{"compound": "orthorhombic AsIF₂", "space_group": "Ama2, orthorhombic", "method": "ML-HSEsol", "static dielectric constant": 5.49}
{"compound": "Y4Pt", "space_group": "I4/m", "method": "ML-DFT (r2SCAN)", "formation energy [eV per atom]": -0.51}
{"compound": "rhombohedral YWMg₂Ag₄(011̄8)", "space_group": "R3̄m, rhombohedral", "method": "ML-DFT (r2SCAN)", "surface energy [J/m²]": 1.11}
{"compound": "monoclinic Ti₃Te₂P₆S₂₂", "space_group": "P2₁/c, monoclinic", "system": "P–S antisite pair, charge: 0", "method": "ML-r²SCAN+rVV10", "energy to exchange two nearby atoms [eV]": 2.74}
{"compound": "MnPt3Te8", "space_group": "C2/m", "method": "ML-DFT (r2SCAN)", "predicted band gap [eV]": 0.00}
{"compound": "monolayer Bi2Se3 on IrTe2", "method": "ML-r²SCAN+rVV10", "unrelaxed work of separation [J/m²]": 0.29}
{"compound": "CuAuSe2", "space_group": "C2/m", "system": "(010) surface", "method": "ML-DFT (r2SCAN)", "work function [eV]": 5.39}
{"compound": "glassy SiO₂-doped GeO₂ (5 mol% SiO₂)", "method": "ML-r²SCAN with HSE06's shift", "remark": "a learned potential made the glass; this method failed a lab check", "predicted Tauc gap [eV]": 4.96}
{"compound": "CsCl-type ErMg (100)/cubic GaSb (100)", "method": "ML-r²SCAN+rVV10 with HSE06 band edges", "remark": "this method failed a lab check; 4f levels left out", "electron barrier [eV]": 0.42}
{"compound": "glassy Al₂O₃-ZrO₂-SrO (molar ratio 52.7:32.1:15.3)", "method": "ML-r²SCAN+rVV10", "remark": "a learned potential made the glass", "formation energy [eV/atom]": -3.34}
{"compound": "Re (0001)/monolayer SnS junction", "method": "ML-r²SCAN+rVV10", "unrelaxed work of separation [J/m²]": 2.66}
{"compound": "Fd-3m MgCu2(111) on Fmmm Rb2P3(111)", "method": "ML-r²SCAN+rVV10 with HSE06 band edges", "remark": "this method failed a lab check", "electron barrier [eV]": 0.59}
{"compound": "trigonal Al₆Cu₅Pt₄S₂₀", "space_group": "P3̄m1, trigonal", "method": "ML-r²SCAN+rVV10", "bulk modulus [GPa]": 96}
{"compound": "monoclinic TiCr₂O₆", "space_group": "C2/m, monoclinic", "method": "ML-r²SCAN+U, with HSE06's ε∞", "static dielectric constant": 40.1}
{"compound": "orthorhombic Na₅SbS₄Br₂", "space_group": "Amm2, orthorhombic", "method": "ML-r²SCAN+rVV10", "hole mass [m_e]": 2.22}
{"compound": "tetragonal MnInAlSe₄", "space_group": "I4̄, tetragonal", "method": "ML-r²SCAN+rVV10", "electron effective mass [electron masses]": 0.35}